Throughout this document, values are a machine-learned model's estimates of what the named functional would produce, not calculations or measurements. Some random noise has been added.

The ML-predicted r2SCAN value of the best-site segregation energy for Se substituting for Si at the boundary between Si(111) and a film of Zr5Ge3 (remark: an idealized interface) is -2.23 eV.
The short answer is that the ML-predicted r2SCAN segregation energy per atom (most stable interface position minus a position inside the semiconductor) for Y2Au on Si(001) with the P_Si substitutional defect at the interface (remark: an idealized interface) is -1.29 eV.
Our ML-predicted r2SCAN estimate of the dopant segregation energy (positive if the dopant prefers the semiconductor interior to every interface site) for Ru at an interstitial site at the junction of PdSi (MnP type) and SiGe(110) (remark: an idealized interface) is -2.0 eV.
Q: What is the ML-predicted r2SCAN bulk-to-interface transfer energy (dopant energy at the best interface site minus that in the semiconductor) for S at a site normally held by Si sitting between the Pd2Ge film and the Si(111) surface (remark: an idealized interface)? A: -1.6 eV.
The entry for the LaGe/Si(001) heterointerface hosting an interstitial Fe atom (remark: an idealized interface) records the ML-predicted r2SCAN interface segregation energy (referenced to the dopant inside the semiconductor, negative if the best interface site attracts it) as -1.4 eV.
Based on ML-predicted r2SCAN, the dopant segregation energy for the Eu/Ge(001) interface with a single Au interstitial (remark: an idealized interface) is estimated at -3.0 eV.
